Estimates, from a fitted model

# ML-estimated Debye characteristic temperature [K]
IrIn2Er 210
SrTi0.58Hf0.42O3 490
Pt5Mg 270
Li0.88Nb3O0.7S3.3 340
Ca2As3 310
CsPd2Se2 140
La0.99Nd0.01Cu0.4Te2 210
CaCu2Sb2 230
Ni2GaAs2 290
Sr0.05Ba0.95Y2NiO5 390
Cu12Sb4Te13 160
La3Ni1.89Sn6.93Al0.07 250
Ge2Ga2Ca (P4/mbm, no. 127) 320
Mo2Tl4Li3Br3O17 220
Ho3Bi5 160
Ca2Sm2Tl2Sn3 200